Formula; Space group; Case; Functional; Remark; Result
β-AlGaO3/β-Al0.5In0.25Ga1.25O3 heterojunction, (−201) orientation, at the in-plane lattice constant of β-In0.25Ga1.75O3; -; -; an ML model of a dielectric-dependent hybrid + SOC; this method failed a lab check; CBO (second layer − the first layer) -0.5 eV
SrVSbO6; P-31c; -; ML-DFT-r2SCAN; -; effective mass (holes) 5 m₀
fcc copper; -; dilute Au dopant; ML-DFT-r2SCAN; -; solution energy relative to the elemental solute 0.1 eV
Sr2CaSi4B2O14; I-42m; at 300 K; ML-DFT-r2SCAN; -; isotope-pure lattice thermal conductivity (LTC) 2.2 W/m·K